Approximate values from a learned model for known or invented materials (not first-principles results)

When KBiCr2O8 (space group Pnna, orthorhombic) is calculated with ML-r2SCAN, the hole mass is 4.4 m_e.
We ran ML-r2SCAN on BiScS3 (space group R3m) and found that its hole mass is 0.87 m_e.
We ran ML-r2SCAN+rVV10 on C$_4$H$_{12}$AlNa (space group P2/m) and found that its hole mass is 7.3 m_e.
When SrAu$_2$(SeO$_4$)$_4$ (space group C2/m) is calculated with ML-r2SCAN, the hole mass is 6.3 m_e.
We ran ML-r2SCAN+U on BaAl$_2$NiO$_5$ (space group Pnma) and found that its hole mass is 10.6 m_e.
When NiPaSbO$_6$ (space group P$\bar{3}$1c) is calculated with ML-r2SCAN, the hole mass is 3.8 m_e.
We ran ML-r2SCAN+rVV10 on C$_6$H$_{16}$Cl$_4$Cu$_2$N$_2$ (space group P2$_1$/c) and found that its hole mass is 15.0 m_e.
When RbBi$_2$Br$_2$F$_9$ (space group Pmmn) is calculated with ML-r2SCAN+rVV10, the hole mass is 5.2 m_e.